Properties predicted by machine learning for real and hypothetical materials.

Formula	Space group	Theory	Cohesive energy with spin-orbit coupling [eV/atom]
CaTi₂NiIr₂In₃	Amm2, no. 38	ML-r2SCAN	4.47
ScCo₄Sb₂	P4₂/mnm, no. 136	ML-r2SCAN	4.07
Ca₄PtAg₃	P1, no. 1	ML-r2SCAN	3.24
GaInSeS	P3m1	ML-r2SCAN+rVV10	3.39
Sr₃Ni₃Zn	Cmcm, no. 63	ML-r2SCAN	3.01
Y₂ScMg₈	C2/m, no. 12	ML-r2SCAN	2.38
Ta₃Mo₄Bi	Fmmm, no. 69	ML-r2SCAN	5.86
Rb₂SiBr₅Cl	I4mm, no. 107	ML-r2SCAN+rVV10	3.09
K₈BaSr₃Sn₄Te₄S₁₂	I4̄2m, no. 121	ML-r2SCAN	3.55
P₈GaSc₂	C2/m, no. 12	ML-r2SCAN	4.08
Sn4TeOS2	P2/m	ML-r2SCAN+rVV10	3.56
LuPt2Sn	Fm-3m	ML-r2SCAN	5.31
Zr6RhBi2	P-62m	ML-r2SCAN	5.22
BaSrPtAu	P3m1, no. 156	ML-r2SCAN	3.92
Cd2Ag5Au5	C2/m	ML-r2SCAN	3.01
Sr6PtAu5	Cmmm	ML-r2SCAN	3.58
LaZrRh4Sn2	P-6m2	ML-r2SCAN	5.34
SiB₁₂H₁₂	C2/c, no. 15	ML-r2SCAN	4.46
Eu8Zr	I4/mmm	ML-r2SCAN	2.48
La₂AuAl₄Ag₃	P4̄m2, no. 115	ML-r2SCAN	3.90
La₃Cu₃Ge₂PdAu₃	P3̄m1, no. 164	ML-r2SCAN	4.41
Sr₂Ca₄Ga₉Bi₃Pt₁₂	P1̄, no. 2	ML-r2SCAN	4.25
Ir₃C₂	Imma, no. 74	ML-r2SCAN	6.60
LaMgPd₄	F4̄3m, no. 216	ML-r2SCAN	4.37
SrRh4Sn12	Im-3	ML-r2SCAN	3.87
Ag₃SeI	R3, no. 146	ML-r2SCAN	2.58
Hf₂Mn₃C₄	P2₁/c, no. 14	ML-r2SCAN	6.26
KIn₁₀Ni₃P₆Pt₉	R3̄m, no. 166	ML-r2SCAN	4.09
Pt2Sn3	P63/mmc	ML-r2SCAN	4.36
HfTlPb₂SeCl₇	R3m, no. 160	ML-r2SCAN+rVV10	3.44
VTi₂Si₆	C222, no. 21	ML-r2SCAN	5.18
La₈PtNi₂Au	P2/m, no. 10	ML-r2SCAN	4.49